We used a machine-learned model to estimate what the named method would give for every value below; these are not calculations or measurements. Some random noise has been added.

Surrogate r2SCAN predicts the work of separation (relaxed, with the impurity staying on whichever surface gives the lower energy) for the TiN(001)-on-tetragonal zirconia-type HfO2(101) interface carrying 4.5 atoms/nm² of H (remark: not checked against measurements) to be about 0.95 J/m2.
In the case of the Al-on-In substitution immediately neighbouring an extra Na atom between lattice sites in zinc-blende InP, the defect-pair binding energy (all species neutral, positive for attraction) from surrogate HSE06 is about 0.44 eV.
For the film-substrate work of separation (including relaxation, with the impurity remaining on the surface where it is more stable) of Ag(111) in contact with matlockite-type LaOBr(001) across an interface containing S impurities at 8.2e14 cm⁻² (remark: this method failed a lab check: a work of adhesion's change between two substrates), surrogate r2SCAN+rVV10 yields about 0.45 J/m2.
The surrogate r2SCAN data give the interface segregation energy (lowest-energy interface site minus semiconductor bulk site) for As at a site normally held by Si sitting between the GdSi2 (ThSi2 type) film and the Si(001) surface (remark: an idealized interface) as about -1.4 eV.
Within surrogate r2SCAN, the bulk-to-interface transfer energy (dopant energy at the best interface site minus that in the semiconductor) for the Pd_i defect at the interface that Si(001) forms with amorphous Zr0.9Al0.1O1.95 (remark: an idealized interface; a learned potential made the glass) comes to -0.5 eV.
The surrogate HSE06 value of the pair stabilization energy (energy saved by combining two neutral defects into a neutral complex) for a defect pair in ZnO with substitutional Se on the O site next to a single N interstitial is -0.1 eV.
Turning to Pb(111)/RuB2(110) (ruthenium diboride structure) with 1.3e15 C atoms per square centimetre between film and substrate (remark: this method has passed no lab check, and failed one on pairs that react), the surrogate r2SCAN+rVV10 relaxed work of separation (cost per unit area of detaching the film, with the impurity on the more favourable face) amounts to about 0.80 J/m².
